A fitted model's guesses (not calculations):

Crystal & Space group & System & Functional & Formation energy [eV] \\
\hline
La2CuGa3Al4 & P-4m2 & neutral Al vacancy, Al-rich & ML-r2SCAN meta-GGA & 0.72 \\
RbPbAsO$_4$ & P2$_1$/m, No. 11 & V$_{O}$[0] center, in the oxygen-rich limit & ML-r2SCAN meta-GGA & 2.32 \\
H2O & Cmc21 & neutral H vacancy, H-rich & ML-r2SCAN meta-GGA & 2.41 \\
MgZr$_5$In$_6$ & C2/m, No. 12 & V$_{In}$[0] center, in the indium-rich limit & ML-r2SCAN meta-GGA & 2.07 \\
Nb$_4$N$_3$ & I4/mmm, No. 139 & V$_{Nb}$[0] center, in the niobium-rich limit & ML-r2SCAN meta-GGA & 1.49 \\
Y$_3$Pd$_4$Al$_4$ & Immm, No. 71 & V$_{Pd}$[0] center, in the palladium-rich limit & ML-r2SCAN meta-GGA & 2.22 \\
SnLiTe2 & R-3m & neutral Te vacancy, Te-rich & ML-r2SCAN+rVV10 & 1.03 \\
Y$_3$SbO$_7$ & Cmcm, No. 63 & V$_{Sb}$[0] center, in the antimony-rich limit & ML-r2SCAN+U & 11.06 \\
PrN$_5$ & P2$_1$/m, No. 11 & V$_{N}$[0] center, in the nitrogen-rich limit & ML-r2SCAN meta-GGA & 0.43 \\
GaFe$_3$Si$_7$W$_{21}$N$_{43}$ & P31m, No. 157 & V$_{N}$[0] center, in the nitrogen-rich limit & ML-r2SCAN meta-GGA & 0.57 \\
AgGaS$_2$ (silver gallium disulfide) & I$\bar{4}$2d, No. 122 & V$_{Ag}$[0] center, in the silver-rich limit & ML-r2SCAN+rVV10 & 1.01 \\
ZrSiN$_2$ & Fd$\bar{3}$m, No. 227 & V$_{N}$[0] center, in the nitrogen-rich limit & ML-r2SCAN meta-GGA & 1.76 \\